crystal & symmetry & case & functional & ionization potential (IP) [eV] \\
\hline
Ni₃Ti₄Mo₃O₂₀ & P2/c, monoclinic & (010) surface plane & ML-DFT (r2SCAN) & 7.20 \\
CsCuGeS₃ & Fddd, orthorhombic & (011) surface plane & ML-DFT (r2SCAN) & 4.03 \\
K₂(BiO₂)(BiO₃) & Pmc2₁, orthorhombic & (110) surface plane & ML-DFT (r2SCAN) & 4.31 \\
Zr₂HfO₆ & I4₁/amd, tetragonal & (105) surface plane & ML-DFT (r2SCAN) & 7.20 \\
Mn₃Cd₁₂Te₃Se₁₃ & Pmmn, orthorhombic & (001) surface plane & ML-DFT (r2SCAN) & 5.43 \\
BaSn₂TeS₂ & P-3m1, trigonal & (01-12) surface plane & ML-r²SCAN+rVV10 & 4.01 \\
NaBaAlS₃ & Pnma, orthorhombic & (010) surface plane & ML-DFT (r2SCAN) & 4.42 \\
Be2Cd2Te3Se & C2 & (100) surface & ML-r²SCAN+rVV10 & 5.66 \\